Estimated by a model fitted to DFT

Compound  Method  Remark  Result
P63/mmc Co(10-10) on Fm-3m Yb(111)  estimated r²SCAN+rVV10  -  work of separation per unit area 2.86 J m⁻²
Im3̄m Cs(110)/I4/mcm Mo₅Si₃(101) stack  estimated r²SCAN+rVV10  -  work of separation per unit area 0.98 J m⁻²
Pm3̄m MgAu(110)/I4₁md TaAs(103) stack  estimated r²SCAN+rVV10  -  work of separation per unit area 1.47 J m⁻²
Cmcm NaAlF₄(010)/R3m Sb₂TeSe₂(0001) stack  estimated r²SCAN+rVV10  -  work of separation per unit area 0.22 J m⁻²
Pm3̄m TmIn₃(100)/Im3̄m Ta(110) stack  estimated r²SCAN+rVV10  -  work of separation per unit area 3.2 J m⁻²
Pm3̄m TmMg(100)/P3̄m1 MgCl₂(0001) stack  estimated r²SCAN+rVV10  this method failed a lab check: work of separation  work of separation per unit area 0.35 J m⁻²
Fd3̄m LaRh₂(111)/Pm3̄m YbHg(111) stack  estimated r²SCAN+rVV10  -  work of separation per unit area 2.44 J m⁻²
Im3̄m Mo(110)/Pnma GaO₂H(100) stack  estimated r²SCAN+rVV10  this method failed a lab check: work of separation  work of separation per unit area 1.38 J m⁻²
R3̄m CaCN₂(011̄2)/P6̄2m NaO(101̄0) stack  estimated r²SCAN+rVV10  -  work of separation per unit area 0.77 J m⁻²
C2/m CuAl(10-1) on Fm-3m Co2MnSi(211)  estimated r²SCAN+rVV10  -  work of separation per unit area 3.91 J m⁻²
P6₃/mmc TaS₂(0001)/P6₃/mmc Mg(101̄0) stack  estimated r²SCAN+rVV10  -  work of separation per unit area 1.46 J m⁻²
Si₂N₂O(010) (sinoite structure)/Li(110) interface  estimated r²SCAN+rVV10  this method failed its lab check  interface separation energy 2.52 J m⁻²